Machine-learning estimates, not calculations

ML-estimated HSE06 predicts that Sc in place of one Hf atom next to a Mn interstitial in monoclinic HfO2 (remark: shallow levels aren't counted) has a thermodynamic 0/-1 level above the valence band of 3.75 eV. ML-estimated HSE06 gives the nearest-neighbour configuration of Si substituting for O and W substituting for Zr in monoclinic ZrO2 (space group P21/c) (remark: shallow levels aren't counted) a (+4/+2) level measured from the valence band maximum of 2.4 eV. surrogate HSE06 gives a single Mo atom replacing Al and substitutional Cl on the O site on neighbouring sites in theta-Al2O3 (remark: shallow levels aren't counted) a ε(-1/-2) referenced to the valence band edge of 6.42 eV. ML-HSE06 gives the nearest-neighbour pair of Al substituting for Ga and P substituting for Ga in wurtzite GaN (space group P63mc) (remark: shallow levels aren't counted) a ε(+2/0) referenced to the valence band edge of 2.95 eV. ML-estimated HSE06 gives Ga on O's site next to S on O's site in cubic Sc2O3 (remark: shallow levels aren't counted) a thermodynamic charge transition level (0/-1) from the valence band of 3.56 eV. estimated HSE06 gives a complex of As on the O site and a Sn atom occupying a Ge site in rutile GeO2 (space group P42/mnm) (remark: shallow levels aren't counted) a transition level for 0/-1 relative to the VBM of 2.34 eV. estimated HSE06 gives substitutional Sn on the Al sublattice beside a Ge atom occupying an Al site in wurtzite AlN (remark: shallow levels aren't counted) a 0/-2 ionization level above the VBM of 4.92 eV. estimated HSE06 predicts that a nearest-neighbor pair of Si replacing a Hf atom and substitutional Mg on the Si sublattice in hafnon, HfSiO4 (remark: shallow levels aren't counted) has a ε(0/-1) above the valence band maximum of 1.73 eV. ML-HSE06 gives a Cu atom at an interstitial site beside Mg on the Si site in 4H-SiC (space group P63mc) (remark: shallow levels aren't counted) a +1/0 level, VBM-referenced of 0.29 eV. surrogate HSE06 gives the Si-on-Al substitution and the Ca-on-Al substitution side by side in rhombohedral LaAlO3 (remark: shallow levels aren't counted) a ε(+2/+1) referenced to the valence band edge of 0.37 eV. ML-predicted HSE06 predicts that the Li_Ga-Cr_i complex in zinc-blende GaSb (remark: shallow levels aren't counted) has a transition level for 0/-1 relative to the VBM of 0.55 eV. ML-HSE06 gives the N_O-V_Si complex in α-quartz SiO2 (space group P3221) (remark: shallow levels aren't counted) a ε(0/-1) above the valence band maximum of 3.77 eV. estimated HSE06 predicts that the nearest-neighbour pair of the N_i defect and a single Te atom replacing O in wurtzite ZnO (remark: shallow levels aren't counted) has a +3/+2 ionization level above the VBM of 0.38 eV. ML-predicted HSE06 gives an Al_Zr substitution next to Na on the Zr site in zircon-type ZrSiO4 (remark: shallow levels aren't counted) a transition level above valence band (-1/-2) of 1.34 eV. ML-HSE06 gives F at a site normally held by As adjacent to Ca at a site normally held by Ga in cubic GaAs (remark: shallow levels aren't counted) a transition level above valence band (+1/-1) of 0.96 eV. ML-predicted HSE06 gives the Pd_Ge-H_i complex in zinc-blende SiGe (space group F-43m) (an ordered alloy) (remark: shallow levels aren't counted) a transition level above valence band (+1/0) of 0.22 eV. ML-predicted HSE06 predicts that a Zr_Si substitution beside a Ti_Si substitution in beta-Si3N4 (remark: shallow levels aren't counted) has an energy of the -2/-3 transition above the valence band top of 5.52 eV. surrogate HSE06 gives one Hf atom in place of a host Si atom in the first coordination shell of C at a site normally held by N in sinoite (Si2N2O) (remark: shallow levels aren't counted) a location of ε(+1/0) above the valence band edge of 0.42 eV. ML-HSE06 predicts that an interstitial F atom and B on the La sublattice side by side in hexagonal La2O3 (remark: shallow levels aren't counted) has a (-1/-3) level measured from the valence band maximum of 4.74 eV. surrogate HSE06 predicts that an extra, interstitial Cr atom beside Al on the C site in C (space group Fd-3m) (remark: shallow levels aren't counted) has a 0/-1 thermodynamic level (from VBM) of 4.77 eV. estimated HSE06 gives a complex of Ga replacing a Ge atom and a Fe_i interstitial in germanium (remark: shallow levels aren't counted) a +1/0 thermodynamic level (from VBM) of 0.06 eV. ML-estimated HSE06 gives substitutional Lu on the Mg site immediately neighbouring Ti at a site normally held by Mg in rock-salt MgO (remark: shallow levels aren't counted) a E(+3/+2) − E_VBM of 2.61 eV. surrogate HSE06 gives a single P atom replacing Ga paired with Ti at a site normally held by Ga at nearest-neighbour distance in β-Ga2O3 (space group C2/m) (remark: shallow levels aren't counted) a transition level above valence band (+1/0) of 3.78 eV. estimated HSE06 gives Be substituting for Y next to La in place of one Y atom in bixbyite Y2O3 (remark: shallow levels aren't counted) a 0/-1 thermodynamic level (from VBM) of 1.28 eV.